formula; symmetry; method; absorptive part of the interband relative permittivity at 2 eV
Ti4Fe5In; P4/mmm; ML-r2SCAN; 20.6
Ti3WRu2; P4/mmm; ML-r2SCAN; 31.7
MnCoGe4; I4/mcm; ML-r2SCAN; 30.9
Sn5CuAg2; Pbam; ML-r2SCAN; 18.9
Pt2Cu3Al3; Pmmm; ML-r2SCAN; 10.2
Ni3MoP3Rh3; Pmc21; ML-r2SCAN; 24.5
Y2Pd5In; I4mm; ML-r2SCAN; 17.2
HfTiIrGa; F-43m; ML-r2SCAN; 15.2
Y3Pd2Sn3; P-62m; ML-r2SCAN; 16.9
PtGe2Te2; C2/c; ML-r²SCAN+rVV10; 24.4
La3RhTe; P21/m; ML-r²SCAN+rVV10; 10.9
Ba2Ag4SnSb3; I4/m; ML-r2SCAN; 13.3
ordered K2.5Rb2.5CeO4; P4/mbm; ML-r²SCAN+rVV10; 0.385
Zr2VIn; P4/mmm; ML-r2SCAN; 21.5
AgMn3; Pm-3m; ML-r2SCAN; 11.7
La11Zn9Cu2Rh6; Pmm2; ML-r2SCAN; 18.2